A fitted model's guesses.

When a (110) slab of VSn2La12KO24 (Amm2, No. 38) is calculated with ML-r2SCAN+U, the ionization potential is 2.99 eV.
We ran ML-DFT (r2SCAN) on a (001) slab of ordered Na0.5Li0.5YF4 (Cmcm, No. 63) and found that its ionization potential is 8.24 eV.
We ran ML-r2SCAN+rVV10 on the (001) surface of K2ZnMo2O8 (P-4) and found that its ionization potential is 6.86 eV.
We ran ML-r2SCAN+rVV10 on a (101) slab of HgMg4Te2S6 (C2/m, No. 12) and found that its ionization potential is 5.37 eV.
We ran ML-DFT (r2SCAN) on a (001) slab of TaV2O10P (P4/n, No. 85) and found that its ionization potential is 8.54 eV.
When the (111) surface of B2TeS2 (P1) is calculated with ML-r2SCAN+rVV10, the ionization potential is 5.49 eV.
We ran ML-r2SCAN+rVV10 on a (110) slab of chalcopyrite SnMnAs2 and found that its ionization potential is 5.23 eV.
We ran ML-DFT (r2SCAN) on the (20-1) surface of Zn2Ge5N8 (P21/m) and found that its ionization potential is 5.39 eV.